{"formula": "B1 C1 Ta7", "sg": "Pmmm", "xc": "ML-r²SCAN, quasi-harmonic to first order", "mean linear thermal expansion at 300 K by r2SCAN [10⁻⁶/K]": 5.2}
{"formula": "intermetallic Sr6NiIn2", "sg": "P-62m", "xc": "ML-r²SCAN", "shear modulus [GPa]": 10.7}
{"formula": "amorphous Si13Ga14S73", "xc": "ML-r²SCAN+D3", "remark": "a learned potential made the glass", "formation energy [eV/atom]": -0.41}
{"formula": "titanium molybdenum selenide (Ti9Mo4Se3)", "sg": "P6_3/mmc", "case": "Mo–Ti antisite pair, charge: 0", "xc": "ML-r²SCAN", "energy to exchange two nearby atoms [eV]": 0.48}
{"formula": "GaAsSb (68.75% Sb)–In0.0625Al0.3125Ga0.625As0.5P0.5 heterointerface, (001) orientation, at the in-plane lattice constant of InP", "xc": "ML-HSE06 + SOC", "remark": "this method failed a lab check", "electron barrier from the first layer into the second [eV]": 0.02}
{"formula": "Na5WSbSe8", "sg": "Pnc2", "case": "Fe on Na's site", "xc": "ML-r²SCAN with HSE06 band edges", "remark": "further charges may be stable", "transition level above valence band (+1/0) [eV]": 1.34}
{"formula": "YZn–InGaP2(110) interface", "xc": "ML-r²SCAN", "interface energy [J/m²]": -1.56}
{"formula": "CsZn5", "sg": "P6/mmm", "xc": "ML-r²SCAN", "bulk modulus [GPa]": 38.4}
{"formula": "La3HfAs4", "sg": "Cmmm", "xc": "ML-r²SCAN", "phonon-limited resistivity at 300 K [μΩ cm]": 30.6}
{"formula": "magnesium tin oxide (Mg2SnO4)", "sg": "Pnma", "xc": "ML-r²SCAN and r²SCAN+rVV10", "static dielectric constant": 10.2}
{"formula": "zinc cobalt fluoride (ZnCoF4)", "sg": "C2/c", "xc": "ML-r²SCAN", "formation energy [eV per atom]": -2.39}
{"formula": "amorphous In65Ni35 oxide", "xc": "ML-r²SCAN", "remark": "a learned potential made the glass", "static dielectric constant": 15.5}
{"formula": "In0.1875Al0.8125As0.5625P0.4375/In0.125Ga0.875As on GaAs(001)", "xc": "ML-HSE06 + SOC", "remark": "this method failed a lab check", "hole barrier from the first layer into the second [eV]": -0.69}
{"formula": "Hf9Zr2CrGe24", "sg": "R32", "xc": "ML-r²SCAN", "shear modulus [GPa]": 80}
{"formula": "Br4 O1 Ru1 Sr1", "sg": "C2/m", "xc": "ML-r²SCAN+rVV10", "hole mass [m_e]": 1.37}
{"formula": "ThZr3S2N4", "sg": "P63/mmc", "case": "interstitial N", "xc": "ML-r²SCAN with HSE06 band edges", "remark": "further charges may be stable", "transition level above valence band (0/-1) [eV]": 0.77}